Machine-learning estimates, not calculations

| Formula | Space group | Case | Theory | Remark | Result |
|---|---|---|---|---|---|
| hafnon (hafnium silicate) | - | oxygen vacancy complexed with silicon-site beryllium | ML-hybrid DFT (HSE06) | - | binding energy of the complex (isolated defects minus complex) for E<sub>F</sub> at the VBM 1.35 eV |
| monoclinic hafnium oxide | - | interstitial carbon complexed with hafnium-site calcium | estimated hybrid DFT (HSE06) | - | binding energy of the complex (isolated defects minus complex) for Ca<sub>Hf</sub>′′ + C<sub>i</sub><sup>×</sup> -> (Ca<sub>Hf</sub>-C<sub>i</sub>)′′ 0.65 eV |
| α-quartz SiO2 | P3221 | Cu on Si's site next to interstitial K | estimated hybrid DFT (HSE06) | - | binding energy of the complex (isolated defects minus complex) for neutral pair from neutral constituents 7.92 eV |
| 4H-silicon carbide | - | interstitial nickel complexed with carbon-site cobalt | ML-predicted hybrid DFT (HSE06) | shallow levels aren't counted | trap level E<sub>t</sub> − E<sub>v</sub> (0/-) 1.98 eV |
| α-quartz germanium dioxide | - | oxygen-site silicon complexed with oxygen-site carbon | surrogate hybrid DFT (HSE06) | - | binding energy of the complex (isolated defects minus complex) for C<sub>O</sub>′ + Si<sub>O</sub>′ -> (C<sub>O</sub>-Si<sub>O</sub>)′′ 1.92 eV |
| monoclinic gallium oxide | - | gallium-site cadmium complexed with gallium-site calcium | surrogate hybrid DFT (HSE06) | - | binding energy of the complex (isolated defects minus complex) for Ca<sub>Ga</sub><sup>×</sup> + Cd<sub>Ga</sub><sup>×</sup> -> (Ca<sub>Ga</sub>-Cd<sub>Ga</sub>)<sup>×</sup> 0.38 eV |
| diamond cubic Si | Fd-3m | interstitial Cr next to interstitial Si | ML-estimated hybrid DFT (HSE06) | - | binding energy of the complex (isolated defects minus complex) for E<sub>F</sub> at the CBM 2.23 eV |
| ZrSiO4 | I41/amd | Na on Si's site next to Ta on Zr's site | ML-hybrid DFT (HSE06) | - | binding energy of the complex (isolated defects minus complex) for Na<sub>Si</sub>′′′ + Ta<sub>Zr</sub><sup>×</sup> -> (Na<sub>Si</sub>-Ta<sub>Zr</sub>)′′′ 0.43 eV |
| corundum (alumina) | - | interstitial manganese complexed with interstitial chromium | ML-predicted hybrid DFT (HSE06) | - | binding energy of the complex (isolated defects minus complex) for Cr<sub>i</sub><sup>•</sup> + Mn<sub>i</sub><sup>•</sup> -> (Cr<sub>i</sub>-Mn<sub>i</sub>)<sup>••</sup> 0.52 eV |
| monoclinic zirconia | P2<sub>1</sub>/c, No. 14 | zirconium-site tungsten complexed with zirconium-site strontium | surrogate hybrid DFT (HSE06) | shallow levels aren't counted | trap level E<sub>t</sub> − E<sub>v</sub> (2-/3-) 5.2 eV |
| α-gallium nitride | - | interstitial lithium complexed with nitrogen-site selenium | ML-estimated hybrid DFT (HSE06) | - | binding energy of the complex (isolated defects minus complex) for Se<sub>N</sub><sup>•</sup> + Li<sub>i</sub><sup>•</sup> -> (Se<sub>N</sub>-Li<sub>i</sub>)<sup>••</sup> -0.35 eV |
| HfZrO4 | Pc | S on O's site next to Ti on Zr's site, an ordered alloy | ML-estimated hybrid DFT (HSE06) | - | binding energy of the complex (isolated defects minus complex) for S<sub>O</sub><sup>×</sup> + Ti<sub>Zr</sub>′′ -> (S<sub>O</sub>-Ti<sub>Zr</sub>)′′ 0.65 eV |
| α-germanium | - | substitutional tellurium atom complexed with a substitutional tin atom | ML-predicted hybrid DFT (HSE06) | - | binding energy of the complex (isolated defects minus complex) for Sn<sub>Ge</sub><sup>×</sup> + Te<sub>Ge</sub><sup>••</sup> -> (Sn<sub>Ge</sub>-Te<sub>Ge</sub>)<sup>••</sup> 0.06 eV |
| rhombohedral lanthanum aluminate | - | interstitial hydrogen complexed with aluminum-site tungsten | ML-hybrid DFT (HSE06) | shallow levels aren't counted | trap level E<sub>t</sub> − E<sub>v</sub> (3+/2+) 3.15 eV |
| bixbyite In2O3 | Ia-3 | N on O's site next to S on O's site | ML-hybrid DFT (HSE06) | - | binding energy of the complex (isolated defects minus complex) for neutral pair from neutral constituents 0.49 eV |
| carbon | Fd-3m, No. 227 | carbon vacancy complexed with a substitutional tellurium atom | estimated hybrid DFT (HSE06) | - | binding energy of the complex (isolated defects minus complex) for Te<sub>C</sub><sup>×</sup> + V<sub>C</sub>′′ -> (Te<sub>C</sub>-V<sub>C</sub>)′′ 10.82 eV |
| wurtzite aluminum nitride | - | aluminum-site indium complexed with aluminum-site germanium | ML-hybrid DFT (HSE06) | - | binding energy of the complex (isolated defects minus complex) for Ge<sub>Al</sub><sup>•</sup> + In<sub>Al</sub><sup>×</sup> -> (Ge<sub>Al</sub>-In<sub>Al</sub>)<sup>•</sup> 0 eV |
| IGZO | P2/m, No. 10 | zinc-site strontium complexed with zinc-site magnesium, ordered arrangement of the alloy atoms | ML-predicted hybrid DFT (HSE06) | shallow levels aren't counted | trap level E<sub>t</sub> − E<sub>v</sub> (2+/+) 0.02 eV |
| zinc-blende gallium arsenide | F-43m, No. 216 | interstitial oxygen complexed with arsenic-site tellurium | ML-hybrid DFT (HSE06) | - | binding energy of the complex (isolated defects minus complex) for Te<sub>As</sub><sup>•</sup> + O<sub>i</sub><sup>×</sup> -> (Te<sub>As</sub>-O<sub>i</sub>)<sup>•</sup> 0.05 eV |